crystal  symmetry  case  method  remark  result
1L-SnS2 supported on TiSe2  -  -  ML-r2SCAN+rVV10  -  unrelaxed work of separation W_sep 0.24 J/m^2
I222 Ag2BaSnSe4(001) covered by I4/mcm Ta2Ni(211)  -  -  ML-r2SCAN+rVV10 with HSE06 band edges  this method failed a lab check  Schottky barrier Φn 0.75 eV
orthorhombic Bi2CaK2Nb4O15  Cmc21  -  ML-r²SCAN  -  B0 82 GPa
tetragonal CN2Zn  I-42d  Pr_Zn center  ML-DD-RSH-CAM  further charges may be stable; 4f levels left out  transition level ε(+/0) measured from the VBM 4.56 eV
Ti12Si2Ni3S8O24  P21  -  ML-r2SCAN+U  -  shear modulus 50 GPa
orthorhombic AlO4RbTi  Pna21  -  ML-r2SCAN+U  -  formation energy from the elements -3.07 eV/atom
P63/mcm Hf5Si3(10-10)/Fm-3m TiN(100) interface  -  -  ML-r2SCAN+rVV10  this method failed a lab check  interfacial work of separation 2.82 J/m^2
Fm-3m CaF2(111) covered by Fm-3m RbF(100)  -  -  ML-r2SCAN+rVV10 with HSE06 band edges  -  valence band offset of RbF with respect to CaF2 0.97 eV